tetragonal Ir$_{4}$InB$_{4}$ (No. 86) by ML-r²SCAN => ΔH$_{f}$ -0.21 eV atom⁻¹
glassy Si-Y-O-N (cation ratio Si:Y = 53:47, N/(N+O) = 0.1) by an ML model of a learned potential => mass density 3.85 g/cm^3
gallium nitride/a-P$_{0.7}$Nd$_{0.3}$O$_{1.6}$N$_{0.4}$ interface by ML-r²SCAN with hybrid band edges (remark: a learned potential made the glass; this method failed a lab check; 4f levels left out) => conduction-edge offset (P$_{0.7}$Nd$_{0.3}$O$_{1.6}$N$_{0.4}$ relative to GaN) 3.63 eV
K0.5Ag0.5Nb0.5Sb0.5O3/K0.5Ag0.5Ta0.75Sb0.25O3 on Sr0.5Ca0.5Hf0.25Sn0.75O3(001) by an ML model of a dielectric-dependent hybrid+SOC (remark: this method failed a lab check) => valence-band edge of K$_{0.5}$Ag$_{0.5}$Nb$_{0.5}$Sb$_{0.5}$O$_{3}$ above that of K$_{0.5}$Ag$_{0.5}$Ta$_{0.75}$Sb$_{0.25}$O$_{3}$ 0.02 eV
glassy LaSnMgO$_{x}$ (La:Sn:Mg = 59:22:19) by ML-r²SCAN (remark: a learned potential made the glass) => dielectric constant κ (static) 20.9
orthorhombic Ba2La4CuTeO10 (Cmmm) by ML-r²SCAN and HSE06 => static dielectric constant ε$_{0}$ 26.2
monoclinic VSe$_{2}$I$_{2}$ (No. 12), (021) slab by ML-r²SCAN+D4 => specific surface energy 0.15 J m-2
amorphous Mg48Ta35Si17 oxide by an ML model of a learned potential => mass density 5.07 g/cm^3
amorphous Hf70La15Al15 oxide by ML-r²SCAN+rVV10 (remark: a learned potential made the glass) => Young's modulus 134 GPa
hexagonal Mn$_{6}$RuIn$_{2}$ (No. 189) by ML-r²SCAN => intraband plasma frequency 2.69 eV
CsZr5Sc2TlTe7 (Pmm2) by ML-r²SCAN => estimated VBM–CBM gap 0.00 eV
orthorhombic Ti$_{5}$Pd$_{6}$Cu (No. 71) by ML-r²SCAN => incompressibility 166 GPa